{"compound": "CoNi", "space_group": "No. 8", "method": "ML-DFT-r2SCAN", "electrical resistivity at 300 K [uOhm cm]": 2.4}
{"compound": "Gd₂Ni₅Rh₂WZn₂", "space_group": "No. 62", "method": "ML-DFT-r2SCAN", "electrical resistivity at 300 K [uOhm cm]": 49}
{"compound": "Cu₃S₄", "space_group": "No. 227", "method": "ML-DFT-r2SCAN", "electrical resistivity at 300 K [uOhm cm]": 50}
{"compound": "NiV₃", "space_group": "No. 223", "method": "ML-DFT-r2SCAN", "electrical resistivity at 300 K [uOhm cm]": 80}
{"compound": "HoRuSb₂", "space_group": "No. 129", "method": "ML-DFT-r2SCAN", "electrical resistivity at 300 K [uOhm cm]": 30}
{"compound": "N₃VZr₃", "space_group": "No. 63", "method": "ML-DFT-r2SCAN", "electrical resistivity at 300 K [uOhm cm]": 42}
{"compound": "B₂Ba₃", "space_group": "No. 127", "method": "ML-DFT-r2SCAN", "electrical resistivity at 300 K [uOhm cm]": 102}
{"compound": "B₄CCoFe₃W₉", "space_group": "No. 11", "method": "ML-DFT-PBEsol", "electrical resistivity at 300 K [uOhm cm]": 60}
{"compound": "Al₂Ir₃Pr", "space_group": "No. 191", "method": "ML-DFT-r2SCAN", "electrical resistivity at 300 K [uOhm cm]": 22}
{"compound": "CoGaTh", "space_group": "No. 189", "method": "ML-DFT-r2SCAN", "electrical resistivity at 300 K [uOhm cm]": 53}
{"compound": "Co₂Ge₂Sc", "space_group": "No. 139", "method": "ML-DFT-r2SCAN", "electrical resistivity at 300 K [uOhm cm]": 18}
{"compound": "Ho₃OZn", "space_group": "No. 63", "method": "ML-DFT-r2SCAN", "electrical resistivity at 300 K [uOhm cm]": 70}